Estimated by a model fitted to DFT

Task: estimate the surrogate r2SCAN+rVV10 result for a rhombohedral CaPtF6 (12-32)/cubic BP (110) stack.
Answer: work of separation 0.72 J/m^2

Q: What does surrogate r2SCAN+rVV10 give for Cmc21 Ca3Ti2O7(100) on P-4m2 InGaP2(100) [zincblende (110)]?
A: The work of separation is 0.82 J/m^2.

Q: What does surrogate r2SCAN+rVV10 give for a hexagonal NbN (10-10)/trigonal BaMg2Bi2 (0001) stack (remark: this method failed a lab check: work of separation)?
A: The work of separation is 1.01 J/m^2.

Q: What does surrogate r2SCAN+rVV10 give for Fm-3m Pt(100) on P-1 HfZrO4(101) [baddeleyite (-101)] (remark: this method failed a lab check: work of separation)?
A: The work of separation is 1.55 J/m^2.

Task: estimate the surrogate r2SCAN+rVV10 result for Pm-3m YbHg(110) on Pnnm InS(010) (remark: this method failed a lab check: work of separation).
Answer: work of separation 1.86 J/m^2

Task: estimate the surrogate r2SCAN+rVV10 result for a hexagonal LaSeF (0001)/hexagonal WSe2 (0001) stack.
Answer: work of separation 0.21 J/m^2

Q: What does surrogate r2SCAN+rVV10 give for a cubic Nb3Au (100)/orthorhombic Y3TaO7 (100) stack (remark: this method failed a lab check: work of separation)?
A: The work of separation is 1.97 J/m^2.

Task: estimate the surrogate r2SCAN+rVV10 result for a tetragonal BaTe2 (112)/cubic VFeSb (110) stack.
Answer: work of separation 2.02 J/m^2

Task: estimate the surrogate r2SCAN+rVV10 result for a cubic Ge (111)/trigonal CaMg2Sb2 (10-11) stack.
Answer: work of separation 0.95 J/m^2

Q: What does surrogate r2SCAN+rVV10 give for Im-3m V(111) on I41/amd CaCrO4(101) (remark: this method failed a lab check: work of separation)?
A: The work of separation is 3.58 J/m^2.

Q: What does surrogate r2SCAN+rVV10 give for a tetragonal TaRu (111)/trigonal Te (10-10) stack (remark: this method failed a lab check: work of separation)?
A: The work of separation is 2.91 J/m^2.

Q: What does surrogate r2SCAN+rVV10 give for P4/mmm Ba2Nb5O9(001) on P-3m1 Ta2C(01-11)?
A: The work of separation is 2.16 J/m^2.